Q: What does ML-r²SCAN give for Pt15Sc16SbO56 (R-3m)?
A: The estimated band gap is 0.00 eV.

Task: estimate the ML-PBEsol result for In7Ge (R-3m).
Answer: estimated band gap 0.00 eV